Estimates, from a fitted model

# ML-estimated highest phonon frequency [cm⁻¹]; ML-estimated Debye temperature θ_D [K]; ML-estimated bulk modulus [GPa]
ZnCsF3: 415 272 43.3
MoRb2I6: 214 104 12.8
Rb2NaIn0.98La0.02F6: 508 302 39.5
FeSi1.73As0.6 [P4/mmm]: 471 567 151
Au8Cs: 156 144 92
AgTlP2Se6: 451 157 25.6
CaZnC2O6: 1436 513 98
Ta4V3Sb3O22: 962 395 101
Tb0.99Ce0.01AsO4: 884 436 136
K2N3 [Fmmm]: 1937 287 21.9
CuSbHfS4: 363 238 48.4
BaGeAs: 255 231 43.2
WCuSO6: 1235 302 52
KRb2Ce0.01In0.99F6: 501 259 34.6
BrGe2N3: 1000 341 50.1
Ru2CdLi2O6: 720 417 138
Ba2P2Se3O2: 995 199 29.7
Al2ScNaF10: 725 524 70
Ni1.68Fe1.33P0.693Sb0.297: 383 358 160
Tl3As: 128 105 29.6
Zn0.5Sr2.5O4: 639 378 98
I6K2Pb [Fm-3m]: 147 104 12.1
NiGa3Dy: 259 315 97
Mg0.26Fe0.74O [Fm-3m]: 471 533 153